Neural-network predictions for known or invented materials (not first-principles results).

ML-r²SCAN+U gives NbVO5 in #14 an ε∞ of 4.80.
ML-HSE06 hybrid DFT gives C8H4Br6 in #15 an ε∞ of 3.29.
ML-r2SCAN meta-GGA gives RbLiCdSe2 in #119 a r2SCAN-calculated ε_inf of 4.72.
ML-r2SCAN meta-GGA gives TiOSe in #2 a r2SCAN-calculated ε_inf of 11.1.